ML estimates for known or invented materials (not calculations).

Calculations on the interface of β-(In$_{0.125}$Ga$_{0.875}$)$_{2}$O$_{3}$ with β-Al$_{1.25}$In$_{0.25}$Ga$_{0.5}$O$_{3}$, coherently strained to (010)-oriented β-Lu$_{2}$O$_{3}$ with an ML model of a dielectric-dependent hybrid + spin-orbit coupling (remark: this method failed a lab check) yield a VBM of β-In$_{0.25}$Ga$_{1.75}$O$_{3}$ relative to β-Al$_{1.25}$In$_{0.25}$Ga$_{0.5}$O$_{3}$ of 0.13 eV. With ML-r²SCAN+rVV10 with HSE06 band edges, we obtain for Hf (10$\bar{1}$1) (P6$_{3}$/mmc)/AlInP$_{2}$ (112) (P$\bar{4}$m2) [zincblende (110)] (remark: this method failed a lab check) a barrier height Φ$_{Bn}$ of 0.82 eV. Calculations on YSi (010) (Cmcm)/GeSb$_{2}$Te$_{4}$ (0001) (R$\bar{3}$m) with ML-r²SCAN+rVV10 with HSE06 band edges (remark: this method failed a lab check) yield a barrier height Φ$_{Bn}$ of -0.15 eV. With ML-HSE06 with spin-orbit coupling where it matters, averaged at 300 K, over all directions, we obtain for Zn$_{6}$Hg$_{3}$W$_{2}$Se$_{9}$S$_{4}$ (space group Cmc2$_{1}$, orthorhombic) a HSE06 mean hole effective mass m$_{h}$* of 1.29 m_e. With ML-r²SCAN+rVV10, we obtain for CuAu (101) deposited on LiF (110) (remark: this method failed a lab check) a separation work of 0.52 J/m2. Calculations on the interface of SiGe (Ge content 96.875%) with AlAs, coherently strained to (110)-oriented Si with ML-HSE06 + spin-orbit coupling (remark: this method failed a lab check) yield a CBM of AlAs relative to Si$_{0.03125}$Ge$_{0.96875}$ of -0.19 eV. Calculations on Im-3m W(110) on P63/mmc BaNiO3(11-20), fit 2 with ML-r²SCAN+rVV10 (remark: this method failed a lab check) yield an ideal work of separation (W$_{sep}$) of 4.16 J/m2. Calculations on Ti$_{12}$Sn$_{3}$GeO$_{32}$ (space group C2, monoclinic) with ML-r²SCANh yield an estimated E$_{gap}$ of 3.68 eV. With ML-r²SCAN with HSE06 band edges, we obtain for O-site N in yttrium titanium tantalate (YTiTaO$_{6}$) (space group P2$_{1}$/c, monoclinic) (remark: further charges may be stable) a (0/+) defect level above the top of the valence band of 1.98 eV. With ML-r²SCAN+rVV10, we obtain for Ba$_{2}$CaHfO (space group P4/mmm, tetragonal) an estimated E$_{gap}$ of 0.00 eV. Calculations on antisite Cr on the S sublattice in CrSb$_{2}$SeS$_{7}$ (space group P$\bar{1}$, triclinic) with ML-r²SCAN+rVV10 with HSE06 band edges (remark: further charges may be stable) yield a (0/+) defect level above the top of the valence band of 0.71 eV. Calculations on Ta on Hf's site in HfSnSi2O7 (space group C2) with ML-DD-RSH-CAM (remark: further charges may be stable) yield a (0/+) defect level above the top of the valence band of 3.00 eV. With ML-r²SCAN with HSE06 band edges, we obtain for the CoSi$_{2}$/GaN (0001) interface (remark: this method failed a lab check) a barrier height Φ$_{Bn}$ of 0.57 eV. With ML-r²SCAN+rVV10, we obtain for Sc$_{2}$CHF (space group P1, triclinic) a formation energy from the elements of -1.70 eV per atom. With ML-r²SCAN+U, we obtain for Na2Ni2Mo3O12 (space group Pna21) (at 300 K) a lattice thermal conductivity κ$_{l}$ in the absence of isotopic disorder of 1.13 W m⁻¹ K⁻¹. Calculations on AlTa$_{3}$(PO$_{4}$)$_{6}$ (space group Imm2, orthorhombic) with ML-r2SCAN meta-GGA yield a modulus of rigidity of 51 GPa. With ML-HSE06 hybrid DFT, we obtain for InIrO$_{4}$ (space group I4$_{1}$md, tetragonal) an estimated E$_{gap}$ of 1.03 eV. With ML-r²SCAN+rVV10, we obtain for P63/mmc BN(0001) on R-3m RbLaSe2(0001), fit 2 (remark: this method failed a lab check) an ideal work of separation (W$_{sep}$) of 0.17 J/m2. Calculations on interstitial S in germanium disulfide (GeS$_{2}$) (space group I$\bar{4}$2d, tetragonal) (in the growth environment that most promotes this defect) with ML-r²SCAN with HSE06 band edges (remark: further charges may be stable) yield a formation energy with the Fermi level at midgap of 1.15 eV. Calculations on Ba$_{7}$BiTa$_{4}$V$_{4}$S$_{24}$ (space group P1, triclinic) with ML-HSE06 hybrid DFT yield an estimated E$_{gap}$ of 0.85 eV. With ML-r2SCAN meta-GGA, we obtain for Ti5Ge3 on c-BN(001) an interface energy of 3.05 J/m2. Calculations on the interface of ZnSSe (Se content 81.25%) with GaP, coherently strained to (110)-oriented GaAs with ML-HSE06 + spin-orbit coupling (remark: this method failed a lab check) yield a CBM of GaP relative to ZnS$_{0.1875}$Se$_{0.8125}$ of 0.08 eV. With ML-r2SCAN meta-GGA, we obtain for Tl$_{2}$ThSnS$_{4}$ (space group C2/c, monoclinic) (evaluated at temperature T = 300 K) a lattice thermal conductivity κ$_{l}$ in the absence of isotopic disorder of 0.71 W m⁻¹ K⁻¹. Calculations on the (011) surface of Gd2Co2SiGe (space group Pm) with ML-r2SCAN meta-GGA yield a WF of 3.09 eV.